We used a machine-learned model to estimate what the named method would give for every value below; these are not calculations or measurements. Some random noise has been added.

Note that the surrogate r²SCAN+rVV10 separation energy per unit area (after relaxation, impurity kept on the side that minimizes the energy) for TiAl(101) on orthorhombic perovskite-type CaZrO₃(001) with fluorine at a coverage of 1/4 ML where the two meet (remark: this method failed a lab check: a work of adhesion's change between two substrates) is 1.76 J m⁻².
At the surrogate r²SCAN+rVV10 level, the impurity-modified work of separation for the Nb(110)/B-type pentoxide-type Nb₂O₅(111) interface with 11.9 atoms/nm² of phosphorus (remark: this method failed a lab check: a work of adhesion's change between two substrates) is 0.37 J m⁻².
According to surrogate r2SCAN, the relaxed separation work for the Mg(0001)/rock salt-type NbC(001) boundary decorated with 12.7 oxygen atoms per square nanometre (remark: not checked against measurements) equals about 0.88 J m⁻².
Note on Rh(001) in contact with ZrO₂(100) (polar orthorhombic hafnia type) across an interface containing oxygen at a dose of 4.9e14 cm^-2 (remark: this method failed a lab check: a work of adhesion's change between two substrates): relaxed separation work (lower of the values for leaving the impurity on the film or on the substrate) with surrogate r²SCAN+rVV10 is 2.05 J m⁻².
